orthorhombic Ca2CrSi [Amm2]; ML-r2SCAN meta-GGA; formation energy from the elements: -0.23 eV atom⁻¹
Ni2Ge3O8 [R-3m]; ML-r2SCAN meta-GGA; formation energy from the elements: -1.60 eV atom⁻¹
Rb9In2I6Br5 [P-1]; ML-r2SCAN+rVV10; formation energy from the elements: -1.59 eV atom⁻¹
Sc2Pd2Ga [P4/mbm]; ML-r2SCAN meta-GGA; formation energy from the elements: -0.87 eV atom⁻¹